* amorphous In49Ga36Al15 oxide: ML-r2SCAN+rVV10 (remark: a learned potential made the glass) density 5.8 g/cm^3